Estimates, from a fitted model

Columns: ML-estimated enthalpy of formation from the elements [eV/atom]; ML-estimated bulk modulus [GPa]; ML-estimated melting point T_m [K]
Cu(CoTe)2 = -0.14 50.1 1100
Cl3Pb = -0.99 21.4 530
KLiO (Pnma, No. 62) = -1.64 38.6 1000
Sr4TiN4 = -1.13 79 1600
HoY15O24 = -3.94 147 2600
ZnCrO4 (I-4, No. 82) = -1.70 54 1000
Cl2Ge = -0.91 19.2 420
Ti0.9744Ta0.0406S2 = -1.45 45.8 1500
MnBe12 = -0.08 130 1700
MnS4 = -0.46 37.3 800
Ce2O2F2 (C2/m, No. 12) = -4.14 112 2300
AlZnCrO4 = -2.68 197 2200
GdIr = -0.70 115 2000
Nb2Ni = -0.15 203 1800
FeBr2O6 = -0.33 27.5 590
HgNi3 (Pm-3m, No. 221) = 0.04 151 1300
CuAg6Se4 = -0.14 61 1000
HClO3 = -0.28 13.1 260
TiPd2In (Fm-3m, No. 225) = -0.57 142 1700
TiFe2Ge (Fm-3m, No. 225) = -0.46 198 1900
Mo3As = -0.19 236 1900
Ge3Ir2 = -0.35 166 1500
Zr0.9Sc0.1O1.9009 = -3.81 185 2400
RuNi8 = 0.01 200 1600